Surrogate-model predictions (not simulated directly):

ML-r²SCAN predicts that glassy (Ga$_{2}$O$_{3}$)$_{0.887}$(GeO$_{2}$)$_{0.113}$ (remark: a learned potential made the glass) has a static relative permittivity of 11.1.

ML-r²SCAN predicts that glassy Si$_{0.91}$B$_{0.09}$O$_{1.19}$N$_{0.51}$ (remark: a learned potential made the glass) has a static relative permittivity of 4.89.

ML-r²SCAN gives glassy (SnO$_{2}$)$_{0.714}$(WO$_{3}$)$_{0.205}$(La$_{2}$O$_{3}$)$_{0.081}$ (remark: a learned potential made the glass) a static relative permittivity of 15.6.

ML-r²SCAN gives amorphous Al66Hf34 oxide (remark: a learned potential made the glass) a static relative permittivity of 12.2.

ML-r²SCAN gives glassy (ZrO$_{2}$)$_{0.586}$(Ta$_{2}$O$_{5}$)$_{0.149}$(HfO$_{2}$)$_{0.264}$ (remark: a learned potential made the glass) a static relative permittivity of 21.5.

ML-r²SCAN gives glassy (ZrO$_{2}$)$_{0.765}$(La$_{2}$O$_{3}$)$_{0.117}$(Nb$_{2}$O$_{5}$)$_{0.117}$ (remark: a learned potential made the glass) a static relative permittivity of 24.2.

ML-r²SCAN gives glassy Ti$_{50}$Zr$_{6}$C$_{9}$N$_{35}$ (at.%, ρ = 2.835 g/cm³) (remark: a learned potential made the glass) a static relative permittivity of 16.8.

ML-r²SCAN predicts that glassy (Al$_{2}$O$_{3}$)$_{0.593}$(SiO$_{2}$)$_{0.305}$(La$_{2}$O$_{3}$)$_{0.102}$ (remark: a learned potential made the glass) has a static relative permittivity of 9.6.

ML-r²SCAN gives amorphous La89Zr11 oxide (remark: a learned potential made the glass) a static relative permittivity of 26.7.

ML-r²SCAN gives glassy (P$_{2}$O$_{5}$)$_{0.381}$(HfO$_{2}$)$_{0.507}$(La$_{2}$O$_{3}$)$_{0.112}$ (remark: a learned potential made the glass) a static relative permittivity of 9.8.

ML-r²SCAN predicts that glassy (HfO$_{2}$)$_{0.745}$(TiO$_{2}$)$_{0.191}$(La$_{2}$O$_{3}$)$_{0.064}$ (remark: a learned potential made the glass) has a static relative permittivity of 21.2.

ML-r²SCAN gives glassy Si$_{0.7}$Al$_{0.3}$O$_{1.19}$N$_{0.44}$ (remark: a learned potential made the glass) a static relative permittivity of 6.26.

ML-r²SCAN predicts that amorphous Si69Mg31 oxynitride with 41% N (remark: a learned potential made the glass) has a static relative permittivity of 7.9.

ML-r²SCAN predicts that glassy Si$_{0.92}$B$_{0.08}$O$_{1.284}$N$_{0.451}$ (remark: a learned potential made the glass) has a static relative permittivity of 4.74.

ML-r²SCAN predicts that melt-quenched amorphous Sr$_{70}$In$_{11}$Ge$_{19}$ (at.%) (remark: a learned potential made the glass) has a static relative permittivity of 16.3.

ML-r²SCAN predicts that amorphous Ge27Se54S14Mg5 (remark: a learned potential made the glass) has a static relative permittivity of 7.8.

ML-r²SCAN gives glassy In$_{3}$Ge$_{31}$Se$_{66}$ (at.%) (remark: a learned potential made the glass) a static relative permittivity of 9.0.

ML-r²SCAN predicts that amorphous P43Al21Sc20Hf16 oxide (remark: a learned potential made the glass) has a static relative permittivity of 8.3.

ML-r²SCAN gives amorphous Hf60La21Ca15B4 oxide (remark: a learned potential made the glass) a static relative permittivity of 18.9.

ML-r²SCAN gives glassy (SiO$_{2}$)$_{0.773}$(Al$_{2}$O$_{3}$)$_{0.153}$(P$_{2}$O$_{5}$)$_{0.074}$ (remark: a learned potential made the glass) a static relative permittivity of 4.33.

ML-r²SCAN gives glassy Hf$_{0.83}$Zr$_{0.13}$Al$_{0.04}$O$_{0.792}$N$_{0.792}$ (remark: a learned potential made the glass) a static relative permittivity of 25.3.

ML-r²SCAN gives glassy (SnO$_{2}$)$_{0.528}$(In$_{2}$O$_{3}$)$_{0.258}$(ZnO)$_{0.151}$(HfO$_{2}$)$_{0.063}$ (remark: a learned potential made the glass) a static relative permittivity of 15.7.

ML-r²SCAN gives glassy (SnO$_{2}$)$_{0.416}$(GeO$_{2}$)$_{0.337}$(In$_{2}$O$_{3}$)$_{0.124}$(ZnO)$_{0.124}$ (remark: a learned potential made the glass) a static relative permittivity of 13.1.

ML-r²SCAN gives glassy (HfO$_{2}$)$_{0.466}$(WO$_{3}$)$_{0.311}$(TiO$_{2}$)$_{0.187}$(Al$_{2}$O$_{3}$)$_{0.036}$ (remark: a learned potential made the glass) a static relative permittivity of 15.1.

ML-r²SCAN gives glassy (La$_{2}$O$_{3}$)$_{0.626}$(SiO$_{2}$)$_{0.374}$ (remark: a learned potential made the glass) a static relative permittivity of 21.1.

ML-r²SCAN predicts that amorphous Ga51Mg32Zn17 oxide (remark: a learned potential made the glass) has a static relative permittivity of 11.1.

ML-r²SCAN gives glassy Si$_{0.42}$Hf$_{0.4}$Ba$_{0.18}$O$_{0.728}$N$_{0.728}$ (remark: a learned potential made the glass) a static relative permittivity of 14.2.

ML-r²SCAN predicts that glassy (Ta$_{2}$O$_{5}$)$_{0.724}$(GeO$_{2}$)$_{0.276}$ (remark: a learned potential made the glass) has a static relative permittivity of 16.4.

ML-r²SCAN predicts that amorphous Si85Zr15 oxynitride with 35% N (remark: a learned potential made the glass) has a static relative permittivity of 7.25.

ML-r²SCAN gives glassy (SiO$_{2}$)$_{0.791}$(Al$_{2}$O$_{3}$)$_{0.099}$(GeO$_{2}$)$_{0.11}$ (remark: a learned potential made the glass) a static relative permittivity of 4.39.

ML-r²SCAN predicts that glassy (ZrO$_{2}$)$_{0.876}$(Y$_{2}$O$_{3}$)$_{0.073}$(La$_{2}$O$_{3}$)$_{0.051}$ (remark: a learned potential made the glass) has a static relative permittivity of 23.5.

ML-r²SCAN predicts that glassy W$_{10}$Sb$_{7}$Te$_{69}$S$_{14}$ (at.%) (remark: a learned potential made the glass) has a static relative permittivity of 30.6.